Surrogate-model predictions

| crystal | method | remark | work of separation [J/m²] |
|---|---|---|---|
| orthorhombic PtGeSe(010)/trigonal Te(10-10) junction | ML-estimated r2SCAN+rVV10 | - | 0.4 |
| Cmc21 BaZnF4(010) on Pnma AlO2H(100) | ML-estimated r2SCAN+rVV10 | - | 0.9 |
| tetragonal ZrH$_{2}$(101)/C49 ZrSi$_{2}$(001) junction | ML-estimated r2SCAN+rVV10 | - | 2.17 |
| P63/mcm Y5Ge3(0001) on P4/mmm NbIr(101) | ML-estimated r2SCAN+rVV10 | - | 2.8 |
| P42/mnm MgH2(110) on C2221 Y3TaO7(110) | ML-estimated r2SCAN+rVV10 | - | 1.4 |
| Pm-3m FeNi3(100) on P6222 TaGe2(10-10) | ML-estimated r2SCAN+rVV10 | - | 3.92 |
| hexagonal Ti$_{3}$Se$_{4}$(11-20)/orthorhombic PtGe(001) junction | ML-estimated r2SCAN+rVV10 | - | 0.88 |
| B1 NdTe(100)/cubic HfO$_{2}$(111) junction | ML-estimated r2SCAN+rVV10 | this method failed a lab check: work of separation | 0.7 |
| P4/mmm MnPt(101) on P-6m2 LiPd(0001) | ML-estimated r2SCAN+rVV10 | - | 3.45 |
| C2/m CuAl(11-2) on P42/mnm RuO2(100) | ML-estimated r2SCAN+rVV10 | - | 3.02 |
| cubic MgAu(100)/cubic RhSi(110) junction | ML-estimated r2SCAN+rVV10 | - | 2.47 |
| cubic YB$_{6}$(110)/orthorhombic FeSe$_{2}$(010) junction | ML-estimated r2SCAN+rVV10 | this method failed a lab check: work of separation | 1.46 |